These calculated values have been blurred a little, so none is exact.

Estimated shift of the electron barrier for substitutional Ga on Si site 2 (1 Ti, 2 Ge and 2 Si neighbors) in plane 2 of the amorphous Ti0.50(Si,Ge)0.50/Si0.5Ge0.5 interface (sample 2) (approximate r²SCAN (Ansatz, unrelaxed)): about 0.12 eV.
Turning to the Sn_Ge substitutional defect with 1 Ti, 2 Ge and 1 Si nearest neighbors at site 3 in plane 1 of Si0.5Ge0.5/a-Ti0.33(Si,Ge)0.67 interface sample 2, the approximate HSE06 (VASP, unrelaxed, k points: 2, spin orbit: False) shift of the electron barrier amounts to about -0.07 eV.
The entry for the P-for-Si substitution at plane 1, site 1 (4-fold coordinated by Si) in a-Ti0.33Si0.67-on-Si contact sample 3 records the approximate r²SCAN (Ansatz, unrelaxed, cells: 4) shift of the electron barrier as -0.44 eV.
Here the shift of the electron barrier for Si-site As at the junction of amorphous Ti0.50(Si,Ge)0.50 with Si0.5Ge0.5 (sample no. 12, layer 3, site no. 2, local environment: 2 Ge, 2 Si) is given by approximate r²SCAN (Ansatz, on VASP's structure) as -0.8 eV.
For the Sb-for-Si substitution at plane 2, site 1 (4-fold coordinated by Si) in a-Ni0.50Si0.50-on-Si contact sample 3, the shift of the electron barrier expected from approximate r²SCAN (Ansatz, on VASP's structure, k points: 4, spin orbit: False) is about -0.64 eV.
For a system consisting of Ga for Si in plane 1 (site 2, with 1 Ti, 3 Ge and 1 Si as neighbours) at a contact of amorphous Ti0.33(Si,Ge)0.67 on Si0.5Ge0.5, sample 3, the approximate r²SCAN (VASP, relaxed) shift of the electron barrier is about 0.31 eV.
The approximate HSE06 with spin–orbit coupling data give the shift of the electron barrier for substitutional As on Si site 6, coordinated by 7 Ti and 2 Si, on the film side of the interface between Si and amorphous Ti0.50Si0.50 (wide sample 3) as about 0.02 eV.
We consider substitutional P on Si site 19, coordinated by 7 Ti and 2 Si, on the film side of the interface between Si and amorphous Ti0.50Si0.50 (wide sample 5), for which the approximate HSE06 (VASP, unrelaxed) shift of the electron barrier is about 0.12 eV.
Property: shift of the electron barrier; system: As for Si in the film (site 9, with 7 Ti and 1 Si as neighbours) at a contact of amorphous Ti0.62Si0.38 on Si, sample 1; approximate HSE06 with spin–orbit coupling value: about 0.0 eV.
